ML-r2SCAN+rVV10 gives Sr2GeAsP (space group P2_1/m, #11) a cohesive energy per atom with spin-orbit coupling (SOC) of 3.86 eV atom⁻¹.
ML-r2SCAN+rVV10 gives Ce3Ca4Rb3Te4S6 (space group P31m, #157) a cohesive energy per atom with spin-orbit coupling (SOC) of 4.51 eV atom⁻¹.
ML-r²SCAN predicts that Zn3Cu6Ni3Pt2 intermetallic (space group I4mm, #107) has a cohesive energy per atom with spin-orbit coupling (SOC) of 3.87 eV atom⁻¹.
ML-r²SCAN gives Be2Zn9Pt5Au intermetallic (space group Immm, #71) a cohesive energy per atom with spin-orbit coupling (SOC) of 3.39 eV atom⁻¹.
ML-r²SCAN gives La6Mg3Zn intermetallic (space group P2_1/m, #11) a cohesive energy per atom with spin-orbit coupling (SOC) of 3.09 eV atom⁻¹.
ML-r²SCAN predicts that Nb3CoPt2 (space group P-3m1) has a cohesive energy per atom with spin-orbit coupling (SOC) of 6.12 eV atom⁻¹.
ML-r²SCAN gives BaPdSn2 intermetallic (space group Cmcm, #63) a cohesive energy per atom with spin-orbit coupling (SOC) of 3.81 eV atom⁻¹.
ML-r²SCAN gives Pb12Pt9Ag8Ga7Ca7 (space group I4mm, #107) a cohesive energy per atom with spin-orbit coupling (SOC) of 3.45 eV atom⁻¹.
ML-r²SCAN predicts that Ca6Au5Cr intermetallic (space group R-3m, #166) has a cohesive energy per atom with spin-orbit coupling (SOC) of 3.50 eV atom⁻¹.
ML-r2SCAN+rVV10 predicts that the lithium barium telluride LiBaTe2 (space group P4/nmm, #129) has a cohesive energy per atom with spin-orbit coupling (SOC) of 3.59 eV atom⁻¹.
ML-r²SCAN gives Ba2IrPd3Al4 intermetallic (space group P-4m2, #115) a cohesive energy per atom with spin-orbit coupling (SOC) of 4.40 eV atom⁻¹.
ML-r²SCAN gives the barium platinum tin germanide Ba2Pt4SnGe3 (space group P-4m2, #115) a cohesive energy per atom with spin-orbit coupling (SOC) of 4.69 eV atom⁻¹.
ML-r²SCAN predicts that Al2Cd3Si3O12 garnet has a cohesive energy per atom with spin-orbit coupling (SOC) of 5.56 eV atom⁻¹.
ML-r²SCAN predicts that Ca3Cu2Ga3 intermetallic (space group C2/m, #12) has a cohesive energy per atom with spin-orbit coupling (SOC) of 3.16 eV atom⁻¹.
ML-r²SCAN predicts that the cobalt bismuth platinum oxide CoBi4PtO10 (space group P1, #1) has a cohesive energy per atom with spin-orbit coupling (SOC) of 3.84 eV atom⁻¹.
ML-r²SCAN predicts that BaZn2F7 (space group Cmmm) has a cohesive energy per atom with spin-orbit coupling (SOC) of 3.88 eV atom⁻¹.
ML-r²SCAN gives MgCaSrSeO6 (space group F-43m, #216) a cohesive energy per atom with spin-orbit coupling (SOC) of 4.82 eV atom⁻¹.
ML-r²SCAN predicts that Hf4N3S (space group P63/mmc) has a cohesive energy per atom with spin-orbit coupling (SOC) of 7.00 eV atom⁻¹.
ML-r²SCAN predicts that GaMg4 (space group C2/m) has a cohesive energy per atom with spin-orbit coupling (SOC) of 1.99 eV atom⁻¹.
ML-r²SCAN predicts that Ag6Sc4Hf2Y4Ca (space group P6/mmm, #191) has a cohesive energy per atom with spin-orbit coupling (SOC) of 3.89 eV atom⁻¹.
ML-r²SCAN predicts that Hf2ScSn8 (space group P4/mmm) has a cohesive energy per atom with spin-orbit coupling (SOC) of 3.83 eV atom⁻¹.
ML-r²SCAN gives the platinum cobalt antimonide Pt2CoSb (space group P4/mmm, #123) a cohesive energy per atom with spin-orbit coupling (SOC) of 4.43 eV atom⁻¹.
ML-r²SCAN predicts that Fe3InAl2 (space group P6/mmm) has a cohesive energy per atom with spin-orbit coupling (SOC) of 3.97 eV atom⁻¹.
ML-r²SCAN gives Dy2Y5Sc2Al7 (space group C2/m) a cohesive energy per atom with spin-orbit coupling (SOC) of 4.25 eV atom⁻¹.
ML-r²SCAN gives NbFeCuIr intermetallic (space group Pmmm, #47) a cohesive energy per atom with spin-orbit coupling (SOC) of 5.51 eV atom⁻¹.
ML-r²SCAN predicts that La3Pt4Cd8 intermetallic (space group Fm-3m, #225) has a cohesive energy per atom with spin-orbit coupling (SOC) of 3.38 eV atom⁻¹.
ML-r²SCAN predicts that ScIr2GeAs (space group P4/nmm) has a cohesive energy per atom with spin-orbit coupling (SOC) of 5.34 eV atom⁻¹.
ML-r2SCAN+rVV10 predicts that Sn6P2OSe3 (space group C2/m, #12) has a cohesive energy per atom with spin-orbit coupling (SOC) of 3.50 eV atom⁻¹.
ML-r²SCAN gives SrAu2Al5 intermetallic (space group Immm, #71) a cohesive energy per atom with spin-orbit coupling (SOC) of 3.89 eV atom⁻¹.
ML-r²SCAN gives Mg16Al5Ni15Pt16 intermetallic (space group I4/m, #87) a cohesive energy per atom with spin-orbit coupling (SOC) of 4.34 eV atom⁻¹.
ML-r²SCAN gives ScIn2Cu6 (space group C2/m) a cohesive energy per atom with spin-orbit coupling (SOC) of 3.64 eV atom⁻¹.
ML-r2SCAN+rVV10 predicts that Pd14S7XeBr16 (space group P1, #1) has a cohesive energy per atom with spin-orbit coupling (SOC) of 3.20 eV atom⁻¹.